Surrogate-model predictions

Formula & Method & Remark & W$_{sep}$ [J/m²] \\
\hline
iron monoboride (001)/barium ditelluride (101) interface & ML-estimated r2SCAN+rVV10 & this method failed a lab check: work of separation & 1.46 \\